Si0.09375Ge0.90625/GaP on GaP(001) by ML-HSE06 + SOC => predicted E_g(first layer) 0.68 eV
InAs0.25P0.75/In0.5Al0.5As, strained to InP (001) by ML-HSE06 + SOC => predicted E_g(first layer) 1.09 eV
Al0.75Ga0.25As0.0625Sb0.9375/In0.9375Ga0.0625As0.6875P0.3125, strained to InP (001) by ML-HSE06 + SOC => predicted E_g(first layer) 1.07 eV
Cd0.3125Mg0.6875S/AlAs, strained to In0.75Al0.25As (001) by ML-HSE06 + SOC => predicted E_g(first layer) 3.00 eV
In0.75Ga0.25Sb/In0.5625Ga0.4375As0.3125Sb0.6875 on GaSb(001) by ML-HSE06 + SOC => predicted E_g(first layer) 0.162 eV
MgS/Hg0.1875Zn0.6875Mg0.125Se on GaAs(001) by ML-HSE06 + SOC => predicted E_g(first layer) 4.58 eV
AlAs0.375P0.625/GaAs0.1875P0.8125, strained to GaP (110) by ML-HSE06 + SOC => predicted E_g(first layer) 1.78 eV
Ge0.9375Sn0.0625/Si, strained to ZnS (001) by ML-HSE06 + SOC => predicted E_g(first layer) 0.354 eV
GaAs0.6875Sb0.3125/MgS0.25Se0.5625Te0.1875 on GaAs(001) by ML-HSE06 + SOC => predicted E_g(first layer) 0.91 eV
Al0.5625Ga0.4375Sb/In0.875Ga0.125As0.875Sb0.125, strained to In0.8125Ga0.1875As (001) by ML-HSE06 + SOC => predicted E_g(first layer) 1.13 eV
GaAs/Al0.3125Ga0.6875P on InP(110) by ML-HSE06 + SOC => predicted E_g(first layer) 0.544 eV
Al0.125In0.875As/In0.3125Al0.6875As0.25Sb0.75, strained to GaAs (001) by ML-HSE06 + SOC => predicted E_g(first layer) 0.63 eV
Si0.09375Ge0.90625/MgS, strained to GaP (110) by ML-HSE06 + SOC => predicted E_g(first layer) 0.59 eV
In0.3125Ga0.6875As/AlAs0.125P0.875, strained to AlAs0.625P0.375 (001) by ML-HSE06 + SOC => predicted E_g(first layer) 0.91 eV
In0.25Al0.0625Ga0.6875Sb/In0.75Ga0.25As0.5P0.5, strained to GaSb (001) by ML-HSE06 + SOC => predicted E_g(first layer) 0.503 eV
In0.3125Al0.3125Ga0.375As0.4375Sb0.5625/In0.8125Al0.1875As0.9375P0.0625, strained to InP (001) by ML-HSE06 + SOC => predicted E_g(first layer) 0.89 eV